formula  symmetry  case  functional  remark  result
Bi3SbS2  No. 15  -  ML-DFT-HSE06  -  predicted band gap 0.0 eV
LuIr2(111)/Ge2Sb2Te5(0001) interface  -  -  ML-r2SCAN+rVV10 with HSE06 band edges  this method failed a lab check  electron barrier 0.1 eV
NbGa3(001)/LaSF(001) interface  -  -  ML-r2SCAN+rVV10 with HSE06 band edges  this method failed a lab check  electron barrier -0.2 eV
Li2PbMgO4  P2/m  -  ML-DFT-r2SCAN  -  electron effective mass 0.5 m_e
Ag2ZnThS4  I-42m  S vacancy  ML-DD-RSH-CAM  further charges may be stable  transition level above valence band (+1/0) 1.2 eV
Zn0.625Mg0.375S0.9375Te0.0625/In0.4375Ga0.5625As heterostructure (substrate: InP(110))  -  -  ML-HSE06 + spin-orbit coupling  this method failed a lab check  hole barrier from the first layer into the second -1.1 eV
Fm-3m Au(110) on R-3m Ba3As2O8(01-12)  -  -  ML-r2SCAN+rVV10  this method failed a lab check  work of separation 0.7 J/m²
ZnSiN2  No. 52  T = 300 K  ML-DFT-r2SCAN  -  isotopically pure lattice thermal conductivity 37 W/(m K)
amorphous SiO2/HfO2 interface modified by an oxide layer of 75 at.% Ac and 25 at.% Nb on a cation basis  -  -  ML-DFT-r2SCAN  a learned potential made the glass; this method failed a lab check; the HfO2 is largely crystalline  threshold shift -0.50 V
GaAl3N4  I-42m  interstitial Cu  an ML model of the study of a defect (r2SCAN, against HSE06's band edges)  further charges may be stable  defect's formation energy in mid-gap, under the growth that favours it 4.6 eV
Bi0.54Sr0.46Ox glass  -  -  ML-r2SCAN+rVV10  a learned potential made the glass  formation energy -2.0 eV/atom
Ta5C3N3  No. 63  Ta/C site exchange, charge: 0  ML-DFT-r2SCAN  -  energy to exchange two nearby atoms 7.6 eV
largely disordered Ta3Sr on amorphous HfSiO4 with 7 O/nm² between them  -  -  ML-DFT-r2SCAN  a learned potential made the glass; this method failed a lab check  effective work function 3.6 eV
BaCaZn2Te4  I-4  -  ML-DFT-r2SCAN  -  electronic permittivity by r2SCAN 6.5
CaWB3  No. 64  -  ML-DFT-r2SCAN  -  formation energy -0.4 eV/atom
CuCd2AlTe4  No. 82  Sb_Te center  ML-r2SCAN+rVV10 with HSE06 band edges  further charges may be stable  transition level above valence band (0/-1) 0.4 eV